Rough figures, taken from calculations and perturbed at random

baddeleyite-type HfO2, nearest-neighbor pair of Sn substituting for Hf and a C_O substitution / approximate HSE06 / fixed-charge binding energy for C_O(+4) + Sn_Hf(0) → C_O–Sn_Hf(+4) 0.31 eV